Machine-learning estimates for known or invented materials (not calculations).

ML-r2SCAN+rVV10 with HSE06 band edges gives cubic MgS(100) on NaCl-type LuN(100) a valence-band edge of MgS above that of LuN of -1.49 eV. ML-r2SCAN+rVV10 predicts that a-Si0.51N0.49 (2.440 g/cm3) (remark: a learned potential made the glass) has a ΔE_form of -0.79 eV/atom. ML-r2SCAN, quasi-harmonic to first order gives CoZn2 (#63) an average linear CTE at room temperature (r2SCAN) of 16.6 ×10⁻⁶ K⁻¹. ML-DFT-HSE06 gives Si substituting for vanadium in columbite-type ZnV2O6 (remark: further charges may be stable) an E(1-/0) - E_VBM of 1.22 eV. ML-DFT-PBEsol predicts that a (011)-oriented surface of ErV3Be2 (#74) has a work function of 3.58 eV. ML-DFT-r2SCAN gives Na2Sn3Sb (#8) a bulk modulus B0 of 28.0 GPa. ML-r2SCAN+rVV10 gives a two-layer ZrTeS4 slab (remark: this method failed a lab check) a work of separation W_sep of 0.254 J m-2. ML-r2SCAN with HSE06 band edges predicts that Al substituting for Mg in LaMg2NbN4 (#31) (remark: further charges may be stable) has an E(0/1+) - E_VBM of 3.22 eV. ML-DFT-r2SCAN predicts that the (111) surface of Hf2ZrO (Pnna) has a surface energy per unit area of 2.03 J m-2. ML-DFT-r2SCAN gives a-Si0.79Mg0.12La0.09OxNy (N/(N+O) = 0.27) (remark: a learned potential made the glass) an estimated electronic band gap taking tail states into account of 3.45 eV. ML-RPBE predicts that a (110)-oriented surface of Ni2CuSn (#225) has a RPBE adsorption energy of O of 0.70 eV. ML-DFT-HSE06 gives LuHf3NiN3 (#205) an estimated VBM–CBM gap of 0.00 eV. ML-DFT-HSE06 gives ordered Ba0.5Sr0.5RbSe2 (#139) an estimated VBM–CBM gap of 1.89 eV. ML-DFT-r2SCAN predicts that Ag2CuIn (I-4m2) has a resistivity ρ at 300 K of 5.4 μΩ cm. ML-r2SCAN+rVV10 gives monolayer HfSe2 on HfTe2 an unrelaxed W_sep of 0.23 J m-2. ML-DFT-r2SCAN predicts that Ca5SnS6 (#12) has a shear modulus of elasticity of 40.4 GPa.